ML estimates for real and hypothetical materials (not first-principles results).

Ga1 Hf1 Nb1 O6 (I-4, no. 82) by ML-hybrid DFT (HSE06) => estimated band gap Eg 4.36 eV
SrMg(CO3)2 (R-3m) by ML-hybrid DFT (HSE06) => estimated band gap Eg 6.35 eV